Crystal; Space group; Functional; Remark; Result
P-3m1 SrZn2As2(10-11) on I-42d AgInS2(110); -; ML-r2SCAN+rVV10; this method failed a lab check; ideal work of separation 0.64 J/m2
In3FeGaSe7; P63; ML-r2SCAN and HSE06; -; static dielectric constant ε_0 12.6